Surrogate-model predictions

- Al3Sc(111) on top of ScB2(10−11): ML-predicted r2SCAN+rVV10 (remark: this method has passed no lab check, and failed one on pairs that react) work of separation 2.51 J/m²
- hexagonal Zn(0001) grown on cubic ZnS(111)B: ML-predicted r2SCAN+rVV10 (remark: this method failed a lab check: work of separation) work of separation 1 J/m²